Estimates, from a fitted model

Each compound, then its ML-estimated Debye temperature [K]
GdCo₁.₂Rh₀.₈Li₃ is 240
Ca0.4K0.6TaO3 is 470
WTeO is 200
Mo4Ga20.32S0.68 is 270
YbTaAu₄ is 180
ZrGa4 is 350
TiNbInO is 330
Re₀.₈Mo₀.₂B₂ is 730
LuIrSn is 240
Ca2MgAs2 is 330
Nb₅Ge₂Ni is 420
Ba₂Ti₂Fe₂Sc₄O is 240
TaInPt₂ is 190
SrP₂Ag₂ is 250
Al₁.₀₁Co₀.₄₉₅Ni₀.₄₈₀₂Fe₀.₀₁₄₈ is 540
Li2Ti2Nb2O is 400
LaMo₆Pt₈ is 310
Cu₂.₉Ag₀.₁SbSe₄ (I4̄2m) is 230
TmCoB₄ is 670
BiZnPO is 210
CrGeSe₃ is 230
RbTe1.3Se0.7 is 140
CuBiTeBr is 130
ScSbIr is 260
Sr2Co3As2O2 is 270
Fe0.96Ni0.04 is 450
CdGa10As4Se6S4 is 260
PrInTe₃ is 180
Al₄.₇₅Cu₀.₂₅Si₃ is 470
Fe0.07Ni0.93 is 460
LuCuGa is 290
Ce₃Pt₄ is 170